ML estimates for known or invented materials:

At the ML-r2SCAN level, AlLa₂SbO₇ (Imma, no. 74) shows a static dielectric constant κ of 19.7.

At the ML-r²SCANh level, AlZn₂AgS₄ (I4̄2m, no. 121) shows a static dielectric constant κ of 7.9.

At the ML-r²SCAN and r²SCAN+rVV10 level, ZnCa₂As₂ (Cmc2₁, no. 36) shows a static dielectric constant κ of 16.3.

According to ML-r2SCAN, DyLiO₂ (Pnma, no. 62) has a static dielectric constant κ of 14.4.

At the ML-HSE06 level, tetragonal MgSr₂TeO₆ shows a static dielectric constant κ of 14.7.

According to ML-r2SCAN, MoW₂V₂O₁₄ (P1, no. 1) has a static dielectric constant κ of 41.4.

At the ML-r²SCAN and r²SCAN+rVV10 level, BaSrS2 (R-3m) shows a static dielectric constant κ of 11.4.

According to ML-r²SCAN and HSE06, Bi₂CdTe₄ (Fd3̄m, no. 227) has a static dielectric constant κ of 28.2.

According to ML-r²SCAN+U and HSE06, SiSn2PdO8 (P21212) has a static dielectric constant κ of 12.0.

According to ML-r2SCAN, PtHoSb (F4̄3m, no. 216) has a static dielectric constant κ of 19.4.

According to ML-r2SCAN, ordered Ga₀.₅Al₁.₅Te₃ (Pm, no. 6) has a static dielectric constant κ of 10.2.

At the ML-r2SCAN level, neodymium sulfate (I2₁3, no. 199) shows a static dielectric constant κ of 6.8.